Machine-learning estimates, not calculations

1. α-quartz SiO2, complex of a Cu interstitial and a F interstitial: estimated HSE06 binding energy with pair and constituents neutral 5.87 eV
2. silicon, N_Si-Na_i complex: surrogate HSE06 binding energy for E_F pinned at the conduction band's bottom 1.16 eV
3. wurtzite AlN (P63mc), nearest-neighbour pair of substitutional W on the Al site and the B_Al substitutional defect: surrogate HSE06 binding energy for B_Al(0) + W_Al(-1) → B_Al–W_Al(-1) 0.45 eV
4. fluorite CaF2, single Hf atom replacing Ca and one La atom in place of a host Ca atom on neighbouring sites: ML-estimated HSE06 neutral-state association energy 0.72 eV
5. monoclinic HfO2, Lu_Hf-Cr_i pair: estimated HSE06 equilibrium binding energy at the conduction band's bottom -0.22 eV
6. 2H-WSe2 (P63/mmc), C on Se's site next to Ta on W's site: surrogate HSE06 energy lowering upon pairing, C_Se(-1) + Ta_W(-1) → C_Se–Ta_W(-2) -0.6 eV
7. c-BAs, complex of Ca at a site normally held by B and the Lu-on-B substitution at nearest-neighbour separation: ML-HSE06 binding energy (positive if they attract) (Ca_B(+1) + Lu_B(0) → Ca_B–Lu_B(+1)) 0.52 eV
8. 3C-SiC, Ge on Si's site next to Nb on Si's site: estimated HSE06 pair binding energy at total charge +1 -0.02 eV